Formula, Symmetry, Case, Method, Remark, Result
Li5Be4Ga3Cu2S12, #121, -, ML-r2SCAN+rVV10, -, hole effective mass mp* 1.86 m0
non-crystalline Hf0.92Al0.08O0.784N0.784, -, -, ML-r2SCAN+rVV10, a learned potential made the glass, Young's modulus E 167 GPa
PdAu3Bi2 (0001) surface, #166, -, ML-r2SCAN+rVV10, -, surface energy 0.91 J/m2
"InP/Ga0.9375Al0.0625Sb heterostructure, strained to InAs (001)", -, -, ML-HSE06+SOC, this method failed a lab check, ΔEc (Al0.0625Ga0.9375Sb relative to InP) 0.50 eV
non-crystalline Si0.67Al0.33O0.995N0.56, -, -, ML-DFT-r2SCAN, a learned potential made the glass, estimated energy gap including band tails 3.66 eV
Ag (111)/WSi2N4 monolayer contact, -, -, ML-r2SCAN+rVV10 with HSE06 band edges, this method failed a lab check, ΦBn 0.67 eV
Co3Cu5In16, P422, "Cu and Co on each other's sites, charge: 0", ML-DFT-r2SCAN, -, close anti-site pair energy 0.10 eV
La3Ga3Ni2, #63, -, ML-DFT-r2SCAN, -, ΔHf -0.56 eV per atom
Na4U2Sb2TeSe10, #2, -, ML-DFT-r2SCAN, -, bulk modulus 25.6 GPa
BaTa2In9, #20, -, ML-DFT-r2SCAN, -, estimated VBM–CBM gap 0.00 eV
SmAuSb2 (1 1 2) surface, #129, -, ML-DFT-r2SCAN, -, surface energy 0.72 J/m2
BaYCuTeSe2, #63, -, ML-r2SCAN+rVV10, -, electron band mass 0.62 m0
SrIn2P2, #194, "C_P, at the allowed chemical potentials that minimize its formation energy", ML-r2SCAN+rVV10 with HSE06 band edges, further charges may be stable, defect formation energy E^f for a mid-gap Fermi level 1.84 eV
DyZn2Si2, I4/mmm, -, ML-DFT-r2SCAN, -, room-temperature resistivity 18.8 micro-ohm cm
non-crystalline (SiO2)0.772(Al2O3)0.087(SnO2)0.141, -, -, ML-r2SCAN+rVV10, a learned potential made the glass, Young's modulus E 72 GPa
CdBe2Se3, #43, H_i, "an ML model of the study of a defect (r2SCAN, against HSE06's band edges)", further charges may be stable, defect formation energy at mid-gap under the most favorable growth conditions 2.03 eV